Estimates for ideal, clean interfaces

* CoAl (110)/PtSn (10-11) interface: estimated r2SCAN+rVV10 work of separation 2.84 J/m²
* BaCO3 (001)/NiCl2 (0001) interface: estimated r2SCAN+rVV10 work of separation 0.31 J/m²
* Sc (0001) on a Ca-terminated CaZrO3 (010) substrate: estimated r2SCAN+rVV10 (remark: this method failed a lab check: a work of adhesion's change between two substrates) work of separation 1.62 J/m²
* Im-3m W(100) on I4/mmm Mn3Ga(001): estimated r2SCAN+rVV10 work of separation 4.66 J/m²
* V3Sn (111)/Sc2O2S (0001) interface: estimated r2SCAN+rVV10 (remark: this method failed a lab check: work of separation) work of separation 1.8 J/m²
* Fm-3m Pb(110) on Im-3m Fe(111): estimated r2SCAN+rVV10 work of separation 2.64 J/m²
* HfRu (110)/CdF2 (110) interface: estimated r2SCAN+rVV10 (remark: this method failed a lab check: work of separation) work of separation 2.52 J/m²
* P63/mmc TiSe(10-10) on I-4 Cu2ZnSnS4(001): estimated r2SCAN+rVV10 (remark: this method failed a lab check: work of separation) work of separation 0.6 J/m²
* R32 Ni3Se2(10-11) on P63/mmc LaSeF(10-10): estimated r2SCAN+rVV10 (remark: this method failed a lab check: work of separation) work of separation 0.58 J/m²
* NiGe (001)/TmAu (100) interface: estimated r2SCAN+rVV10 work of separation 3.19 J/m²
* Co2Si (001)/YGe (001) interface: estimated r2SCAN+rVV10 work of separation 2.6 J/m²
* LaCuOS (001)/tetragonal HfO2 (100) interface: estimated r2SCAN+rVV10 work of separation 1.1 J/m²
* Fm-3m Rh(111) on Pbam Ti9Se2(010): estimated r2SCAN+rVV10 work of separation 3.92 J/m²
* IrSi (011)/Mg (0001) interface: estimated r2SCAN+rVV10 work of separation 2.39 J/m²
* TiS3 (001)/hexagonal Si3N4 (11-20) interface: estimated r2SCAN+rVV10 work of separation 0.92 J/m²
* ZrRu (110)/trigonal Si3N4 (10-10) interface: estimated r2SCAN+rVV10 (remark: this method failed a lab check: work of separation) work of separation 3.55 J/m²
* Hf (0001) on an α-cristobalite-type SiO2 (101) substrate: estimated r2SCAN+rVV10 (remark: this method failed a lab check: a work of adhesion's change between two substrates) work of separation 1.28 J/m²
* Na3P (10-10)/AlF3 (0001) interface: estimated r2SCAN+rVV10 work of separation 0.79 J/m²
* La(111) on B-ended TaB2(0001) (aluminium diboride structure): estimated r2SCAN+rVV10 (remark: this method has passed no lab check, and failed one on pairs that react) work of separation 3.77 J/m²
* Pnma Cr3C2(001) on Fm-3m CdF2(110): estimated r2SCAN+rVV10 (remark: this method failed a lab check: work of separation) work of separation 1.87 J/m²
* B (01-12)/BaTe (100) interface: estimated r2SCAN+rVV10 work of separation 1.18 J/m²
* Pm-3m YbPd(110) on P-3m1 Co2AlSi2(01-11): estimated r2SCAN+rVV10 work of separation 2.54 J/m²
* YRh2 (110)/InP (110) interface: estimated r2SCAN+rVV10 (remark: this method failed a lab check: work of separation) work of separation 2.7 J/m²
* Ti3SiC2 (0001)/WTe2 (001) interface: estimated r2SCAN+rVV10 work of separation 2.16 J/m²
* MgCu2 (111)/AlSb (111)A interface: estimated r2SCAN+rVV10 (remark: this method failed a lab check: work of separation) work of separation 1.81 J/m²
* PbCl2 (100)/AgScO2 (01-12) interface: estimated r2SCAN+rVV10 work of separation 0.59 J/m²
* Gd2Ti2O7 (110)/Cs2PtCl6 (110) interface: estimated r2SCAN+rVV10 work of separation 0.54 J/m²
* Fe3Al (111)/YGe (001) interface: estimated r2SCAN+rVV10 work of separation 2.53 J/m²
* Ta3B2 (110)/FeAl6 (100) interface: estimated r2SCAN+rVV10 work of separation 3.88 J/m²
* Cmc21 BaZnF4(010) on P21/m HfSe3(10-1): estimated r2SCAN+rVV10 work of separation 0.36 J/m²
* P-3m1 PdTe2(0001) on P63/mmc ScAl3C3(0001): estimated r2SCAN+rVV10 (remark: this method failed a lab check: work of separation) work of separation 1.38 J/m²
* Cu (100)/ZrW2 (110) interface: estimated r2SCAN+rVV10 work of separation 4.02 J/m²